| Compound | Symmetry | System | Method | E_surf [J/m2] |
|---|---|---|---|---|
| Ti13Al21Zn8Fe7 | Aem2, #39 | (100) surface | ML-r²SCAN | 1.69 |